Crystal & Space group & System & Method & Remark & Result \\
\hline
Cu2GaAlS4 & I-42m & (102) surface, from the bulk band edges & ML-hybrid DFT (HSE06) & - & IP 6.01 eV \\
rhombohedral rubidium niobate & R$\bar{3}$ & O vacancy (V$_{O}$) diffusion, ion charge: -2, path: the easiest & ML-HSE06 on a learned potential's paths & - & activation energy for migration 0.63 eV \\
amorphous TiO$_{2}$/Ga$_{2}$AsSb heterojunction & - & - & ML-r²SCAN with hybrid band edges & a learned potential made the glass; this method failed a lab check & electron barrier height 0.97 eV \\
triclinic Mg$_{12}$Cd$_{5}$HgTe$_{2}$Se$_{16}$ & P1 & - & ML-hybrid DFT (HSE06) & - & predicted band gap 2.51 eV \\
rhombohedral Ag$_{3}$BiTeS$_{2}$ & R3c & - & ML-DFT (r2SCAN) & - & r2SCAN-calculated ε$_{inf}$ 11.8 \\
amorphous Ge$_{71}$H$_{24}$Ga$_{5}$ (1.978 g/cc) & - & - & ML-r²SCAN+rVV10 & a learned potential made the glass & per-atom formation energy 0.24 eV/atom \\
monoclinic SnHgAg$_{2}$Te$_{3}$S & Cm, No. 8 & - & ML-r²SCAN+rVV10 & without LO-TO splitting & maximum zone-center phonon frequency (no LO-TO splitting) 312 1/cm \\
orthorhombic KNaNb$_{2}$O$_{4}$F$_{4}$(121) surface & Pnma & from the bulk band edges & ML-hybrid DFT (HSE06) & - & IP 8.52 eV \\
amorphous Al$_{0.7}$Ba$_{0.3}$O$_{0.42}$N$_{0.62}$ & - & - & ML-r²SCAN+rVV10 & a learned potential made the glass & Young's modulus E 100 GPa \\
triclinic ScHf$_{4}$Ti$_{4}$N$_{11}$ & P$\bar{1}$ & - & ML-DFT (r2SCAN) & - & formation energy from the elements -1.81 eV/atom \\
Y2Be4FeCu4Ge2Ru & P31m & - & ML-DFT (r2SCAN) & - & resistivity ρ at 300 K 50 μΩ·cm \\
ZnCdTe (75% Zn)/ZnCdTe (81.25% Zn) heterostructure grown on Hg$_{0.4375}$Mg$_{0.5625}$Se(110) & - & - & ML-HSE06 + spin-orbit coupling & this method failed a lab check & conduction band offset of Zn$_{0.8125}$Cd$_{0.1875}$Te with respect to Zn$_{0.75}$Cd$_{0.25}$Te 0.07 eV \\
Pt$_{3}$Si/amorphous HfSiO$_{4}$ interface, interfacial oxygen 7 nm⁻² & - & - & ML-DFT (r2SCAN) & a learned potential made the glass; this method failed a lab check & effective metal work function 6.07 eV \\
SrGd2Al2O7 & I4/mmm & - & ML-DFT (r2SCAN) & - & CBM effective mass 1.22 m0 \\
amorphous Fe$_{54}$B$_{29}$Co$_{17}$ & - & - & ML-DFT (r2SCAN) & a learned potential made the glass & gravimetric density 7.39 g cm⁻³ \\
rhombohedral Ba$_{3}$Ga$_{2}$O$_{6}$ & R$\bar{3}$ & - & ML-evGW0 & - & predicted band gap 5.59 eV \\